Machine-learning estimates, not calculations

1. Pm-3n Mo3Ga(111) on Fm-3m HfO2(111): ML-predicted r²SCAN+rVV10 (remark: this method failed a lab check: work of separation) work of separation per unit area 1.89 J/m²
2. cubic K3AuO(100) on a tetragonal SrMoO4(112) substrate: ML-predicted r²SCAN+rVV10 work of separation per unit area 0.52 J/m²
3. hexagonal Be(10-11) on a cubic YNi2(100) substrate: ML-predicted r²SCAN+rVV10 work of separation per unit area 3.51 J/m²
4. Pm-3m TaIr3(110) on Fm-3m Rh(100): ML-predicted r²SCAN+rVV10 work of separation per unit area 5.68 J/m²
5. I4/mcm Zr2Ni(211) on R-3m Ba2NF(10-14): ML-predicted r²SCAN+rVV10 (remark: this method failed a lab check: work of separation) work of separation per unit area 1.62 J/m²
6. orthorhombic ZrGe(110) on a cubic VRh3(100) substrate: ML-predicted r²SCAN+rVV10 work of separation per unit area 3.94 J/m²
7. tetragonal AgGaS2(101) on a tetragonal AlInAs2(100) [zincblende (110)] substrate: ML-predicted r²SCAN+rVV10 work of separation per unit area 1.06 J/m²
8. orthorhombic CaTi2O4(001) on a tetragonal ZnP2(001) substrate: ML-predicted r²SCAN+rVV10 (remark: this method failed a lab check: work of separation) work of separation per unit area 0.92 J/m²
9. Li(110) on Ti2N(110) (anti-rutile structure): ML-predicted r²SCAN+rVV10 (remark: this method has passed no lab check, and failed one on pairs that react) interface separation energy 1.95 J/m²
10. trigonal TiTe2(0001) on a tetragonal Tb2O2Te(101) substrate: ML-predicted r²SCAN+rVV10 (remark: this method failed a lab check: work of separation) work of separation per unit area 0.5 J/m²
11. cubic Ir(111) on an orthorhombic AuSn4(001) substrate: ML-predicted r²SCAN+rVV10 work of separation per unit area 2.48 J/m²
12. Be(0001)/B-terminated ReB2(0001) interface: ML-predicted r²SCAN+rVV10 (remark: this method has passed no lab check, and failed one on pairs that react) interface separation energy 2.09 J/m²
13. P6/mmm ThNi2(10-10) on P21/c Pt5Se4(001): ML-predicted r²SCAN+rVV10 work of separation per unit area 2.71 J/m²
14. cubic YB12(111) on a tetragonal MnAl(001) substrate: ML-predicted r²SCAN+rVV10 work of separation per unit area 5.05 J/m²
15. hexagonal Ru(0001) on an orthorhombic LiC(011) substrate: ML-predicted r²SCAN+rVV10 (remark: this method failed a lab check: work of separation) work of separation per unit area 2.21 J/m²
16. cubic VTc(110) on a monoclinic TaSb2(20-1) substrate: ML-predicted r²SCAN+rVV10 work of separation per unit area 2.87 J/m²
17. hexagonal Ti2GaN(0001) on a SiC(110) [F-43m] substrate: ML-predicted r²SCAN+rVV10 (remark: this method failed a lab check: work of separation) work of separation per unit area 4.46 J/m²
18. cubic LaRh2(100) on a tetragonal Ba2HfS4(001) substrate: ML-predicted r²SCAN+rVV10 (remark: this method failed a lab check: work of separation) work of separation per unit area 1.29 J/m²
19. orthorhombic Cu3Al(100) on a rhombohedral SnSb2Te4(0001) substrate: ML-predicted r²SCAN+rVV10 (remark: this method failed a lab check: work of separation) work of separation per unit area 0.82 J/m²
20. Pm-3n Nb3Te(111) on Im-3m Fe(110): ML-predicted r²SCAN+rVV10 work of separation per unit area 3.72 J/m²
21. cubic GaP(111)A on a rhombohedral CdCl2(0001) substrate: ML-predicted r²SCAN+rVV10 work of separation per unit area 0.36 J/m²
22. tetragonal Mo5Si3(110) on a trigonal SiO2(10-11) substrate: ML-predicted r²SCAN+rVV10 (remark: this method failed a lab check: work of separation) work of separation per unit area 2.59 J/m²
23. cubic InTe(110) on a cubic GaN(110) substrate: ML-predicted r²SCAN+rVV10 (remark: this method failed a lab check: work of separation) work of separation per unit area 1.21 J/m²
24. hexagonal YGa2(10-11) on a tetragonal Zr3Te(110) substrate: ML-predicted r²SCAN+rVV10 work of separation per unit area 3.04 J/m²